Ir (110) deposited on BaZrO3 (100)
functional: ML-r²SCAN+rVV10 with HSE06 band edges
remark: this method failed a lab check
electron barrier: 2.01 eV

orthorhombic Pt3CaO6 (Cmmm)
functional: ML-r²SCAN, quasi-harmonic to first order
mean linear thermal expansion at 300 K by r2SCAN: 5.5 10⁻⁶/K

β-Ga1.5In0.5O3/β-Ga1.75In0.25O3 interface, strained to β-Al0.5In0.5GaO3 (−201)
functional: an ML model of a dielectric-dependent hybrid + SOC
remark: this method failed a lab check
electron barrier from the first layer into the second: 0.03 eV

film of HfSi on GaN (000-1)
functional: ML-r²SCAN with HSE06 band edges
remark: this method failed a lab check
electron barrier: 0.50 eV

Pd (001)/Ta-terminated tungsten carbide-type TaN (10−12) interface
functional: ML-r²SCAN+rVV10
remark: this method failed a lab check
work of separation: 4.99 J/m²

cubic TaRuSr2O6 (Fm-3m)
functional: ML-r2SCAN
formation energy: -2.73 eV per atom

Cd0.125Mg0.875Se/Al0.125Ga0.875Sb on In0.75Al0.25As(001)
functional: ML-HSE06 + SOC
remark: this method failed a lab check
electron barrier from the first layer into the second: 0.09 eV

trigonal Pd22Ga15Mg3Y2 (P312)
functional: ML-r2SCAN
bulk modulus: 136 GPa

orthorhombic Sc5As4Se (Immm)
functional: ML-r2SCAN
resistivity at 300 K: 18.0 μΩ cm

rhombohedral C5N4 (R3c)
functional: ML-HSE06
estimated band gap: 7.71 eV

hexagonal BeHfSi (P63/mmc), (10-12) facet
functional: ML-r2SCAN
adsorption energy of OH by r2SCAN: -2.52 eV

tetragonal PuScBaO6 (I4mm)
functional: ML-r2SCAN
mean electron effective mass: 19.0 electron masses

AgOsF5 (C2/c)
functional: ML-r2SCAN
electronic permittivity: 3.08

monoclinic ScYO2Se (P21/m), zirconium incorporated on the yttrium sublattice, growth conditions most conducive to defect formation
functional: ML-r²SCAN with HSE06 band edges
remark: further charges may be stable
formation energy with Fermi level in mid gap: -0.30 eV

MoPt4 (Immm), (013) surface
functional: ML-RPBE
adsorption energy of H by RPBE: -0.41 eV

GeO (Pca21)
functional: ML-r²SCAN+rVV10
remark: without LO-TO splitting
highest zone-center phonon frequency: 619 cm⁻¹